formula & method & remark & electron tunneling barrier [eV] \\
\hline
amorphous Al0.6Si0.4O1.7 on GaN & ML-r2SCAN with hybrid band edges & a learned potential made the glass; this method failed a lab check & 3.5 \\
4H-SiC/amorphous Zr$_x$Ti$_{1-x}$O$_2$ (x = 0.7) interface & ML-r2SCAN with hybrid band edges & a learned potential made the glass; this method failed a lab check & 0.0 \\
GaN/amorphous Si$_{0.8}$B$_{0.2}$O$_{1.38}$P$_{0.35}$ interface & ML-r2SCAN with hybrid band edges & a learned potential made the glass; this method failed a lab check & 3.9 \\
GaN/amorphous Al$_{0.7}$Zr$_{0.3}$O$_{1.2}$N$_{0.3}$ interface & ML-r2SCAN with hybrid band edges & a learned potential made the glass; this method failed a lab check & 1.7 \\
4H-SiC/amorphous Tb$_{0.7}$Dy$_{0.3}$O$_{1.5}$ interface & ML-r2SCAN with hybrid band edges & a learned potential made the glass; this method failed a lab check; 4f levels left out & -0.3 \\
GaN/amorphous Si$_{0.8}$Ga$_{0.2}$O$_{1.9}$ interface & ML-r2SCAN with hybrid band edges & a learned potential made the glass; this method failed a lab check & 3.0 \\
amorphous Si2Tm2O7 on SiGe3 & ML-r2SCAN with hybrid band edges & a learned potential made the glass; this method failed a lab check; 4f levels left out & 3.1 \\
GaN/amorphous Sn$_x$Ti$_{1-x}$O$_2$ (x = 0.7) interface & ML-r2SCAN with hybrid band edges & a learned potential made the glass; this method failed a lab check & -0.3 \\
4H-SiC/amorphous Hf$_{0.9}$Sc$_{0.1}$S$_{1.19}$N$_{0.51}$ interface & ML-r2SCAN with hybrid band edges & a learned potential made the glass; this method failed a lab check & 0.1 \\
4H-SiC/amorphous Tb$_{0.6}$Sc$_{0.4}$O$_{1.5}$ interface & ML-r2SCAN with hybrid band edges & a learned potential made the glass; this method failed a lab check; 4f levels left out & 0.1 \\
4H-SiC/amorphous Be$_{0.6}$Si$_{0.4}$O$_{1.2}$N$_{0.13}$ interface & ML-r2SCAN with hybrid band edges & a learned potential made the glass; this method failed a lab check & 2.3 \\
4H-SiC/amorphous Si$_{0.9}$Sc$_{0.1}$O$_{1.42}$N$_{0.35}$ interface & ML-r2SCAN with hybrid band edges & a learned potential made the glass; this method failed a lab check & 2.6 \\